Rough figures, taken from calculations and perturbed at random.

If you need the binding energy (positive if they attract) (Fermi level at mid-gap) for a Hf$_{\mathrm{Ga}}$-Zr$_{\mathrm{Ga}}$ pair in monoclinic Ga$_2$O$_3$, approximate HSE gives -0.19 eV.
Q: What is the approximate r²SCAN binding energy (positive if they attract) (Ga_Hf(0) + Y_Zr(0) → Ga_Hf–Y_Zr(0)) for a Ga$_{\mathrm{Hf}}$-Y$_{\mathrm{Zr}}$ pair in ordered Hf$_{0.5}$Zr$_{0.5}$O$_2$ (No. 7, atomically ordered alloy)? A: about 0.75 eV.
In the approximate r²SCAN description of a F$_{\mathrm{O}}$-Sc$_{\mathrm{Hf}}$ pair in monoclinic HfO$_2$, the binding energy (positive if they attract) (F_O(+1) + Sc_Hf(-1) → F_O–Sc_Hf(0)) is about -0.08 eV.
At the approximate HSE level, the binding energy (positive if they attract) (Fermi level at mid-gap) for an Ag$_{\mathrm{Zn}}$-V$_{\mathrm{Zn}}$ pair in zincite (ZnO) is 0.57 eV.
The table lists the approximate PBE0 binding energy (positive if they attract) (v_O(-1) + v_O(-1) → v_O–v_O(-2)) for a V$_{\mathrm{O}}$-V$_{\mathrm{O}}$ pair in monoclinic HfO$_2$ as about 0.61 eV.
Within approximate HSE, the binding energy (positive if they attract) (Fermi level at mid-gap) for a V$_{\mathrm{La}}$-H$_{\mathrm{i}}$ pair in rhombohedral LaAlO$_3$ comes to 1.91 eV.
